Machine-learning estimates, not calculations

Task: estimate the estimated HSE06 result for the Ag_In-Y_In pair in crystalline InGaZnO4, with Ga and Zn ordered in rows (remark: shallow levels aren't counted).
Answer: thermodynamic 0/-1 level above the valence band 0.78 eV

Q: What does ML-predicted HSE06 give for a single Mg atom replacing Cu next to the C-on-O substitution in cuprite Cu2O (remark: shallow levels aren't counted)?
A: The (+1/0) level measured from the valence band maximum is 0.18 eV.

Task: estimate the estimated HSE06 result for the 1NN complex of a single Ni interstitial with an extra Ni atom between lattice sites in c-Si.
Answer: pair binding energy at total charge 0 0.12 eV

Task: estimate the estimated HSE06 result for S substituting for O immediately neighbouring the Sc_Hf substitutional defect in o-HfO2 in Pca21 (remark: shallow levels aren't counted).
Answer: -1/-2 charge-state transition energy above the VBM 5.97 eV

Q: What does ML-estimated HSE06 give for a nearest-neighbor pair of a V_O vacancy and substitutional Al on the Hf sublattice in HfZrO4 in Pc (an ordered alloy) (remark: shallow levels aren't counted)?
A: The thermodynamic charge transition level (+1/0) from the valence band is 4.22 eV.

Task: estimate the ML-predicted HSE06 result for the Ge_Al substitutional defect as a nearest neighbour of one Co atom in an interstitial position in θ-Al2O3 in C2/m.
Answer: charge-conserving binding energy for Ge_Al(-1) + Co_i(+1) → Ge_Al–Co_i(0) 1.24 eV

Q: What does surrogate r2SCAN give for interstitial Ge in the 0 charge state in GaN in P63mc (wurtzite)?
A: The kinetic barrier to long-range diffusion is 1.15 eV.

Q: What does surrogate HSE06 give for the Nb_Zn-H_i complex in wurtzite ZnO (remark: shallow levels aren't counted)?
A: The ε(+2/0) referenced to the valence band edge is 2.48 eV.

Task: estimate the ML-estimated r2SCAN result for migration of interstitial sulfur in BeO in P63mc (wurtzite, charge 0).
Answer: long-range migration barrier 1.4 eV

Q: What does ML-predicted HSE06 give for interstitial sodium beside a Mn_i interstitial in 3C-SiC in F-43m?
A: The binding energy (positive if they attract) (Fermi level at mid-gap) is -0.08 eV.

Q: What does ML-predicted r2SCAN give for S_i(+2) in Y2O3 (bixbyite)?
A: The migration barrier is 1.55 eV.

Q: What does estimated HSE06 give for the Ag_Ga substitutional defect as a nearest neighbour of the In-on-Ga substitution in ZB GaAs?
A: The binding energy with pair and constituents neutral is 0.01 eV.

Task: estimate the ML-predicted HSE06 result for P on W's site next to interstitial H in 2H-WS2 in P63/mmc.
Answer: charge-neutral pair binding energy 2.31 eV

Q: What does ML-predicted r2SCAN give for P atom at an interstitial site carrying total charge -1 in tetragonal SrTiO3?
A: The kinetic barrier to long-range diffusion is 1.23 eV.

Task: estimate the ML-estimated HSE06 result for a nearest-neighbor pair of Zn substituting for Al and As at a N site in wurtzite AlN in P63mc.
Answer: association energy for As_N(+3) + Zn_Al(+1) → As_N–Zn_Al(+4) 2.72 eV

Q: What does estimated HSE06 give for the first-neighbour pair formed by Cu at a site normally held by Ge and the H interstitial in rutile GeO2?
A: The binding energy (positive if they attract) (Cu_Ge(0) + H_i(+1) → Cu_Ge–H_i(+1)) is 0.72 eV.

Q: What does ML-estimated HSE06 give for the V_Ga-K_i pair in β-Ga2O3 (remark: shallow levels aren't counted)?
A: The thermodynamic -1/-2 level above the valence band is 1.83 eV.

Task: estimate the ML-estimated HSE06 result for one La atom in place of a host Ti atom as a nearest neighbour of C at a site normally held by Ti in anatase TiO2.
Answer: binding energy associated with C_Ti(0) + La_Ti(+1) → C_Ti–La_Ti(+1) 1.28 eV

Q: What does ML-predicted HSE06 give for O on the N sublattice adjacent to the Fe interstitial in cubic BN?
A: The binding energy (positive if they attract) (O_N(-1) + Fe_i(0) → O_N–Fe_i(-1)) is 1.92 eV.

Task: estimate the estimated r2SCAN result for chlorine migration by the vacancy mechanism in AlAs in F-43m (zinc-blende, on As's site, paired with a vacancy of As, charge +1).
Answer: activation energy for migration 2.57 eV

Task: estimate the estimated r2SCAN result for interstitial zirconium diffusion in WSe2 in P63/mmc (bulk 2H, charge +1).
Answer: hopping barrier for long-range diffusion 1.81 eV

Q: What does surrogate r2SCAN give for Fe in interstitial configuration carrying total charge +1 in rock-salt MgO?
A: The energy barrier for diffusion (excluding formation) is 0.35 eV.

Task: estimate the ML-predicted HSE06 result for interstitial Si with charge 0 in GaP (zinc-blende).
Answer: long-range migration barrier 0.82 eV

Q: What does estimated HSE06 give for As replacing a Si atom next to substitutional B on the Si sublattice in α-quartz SiO2?
A: The stabilization energy of the pair in As_Si(-1) + B_Si(-1) → As_Si–B_Si(-2) is -0.58 eV.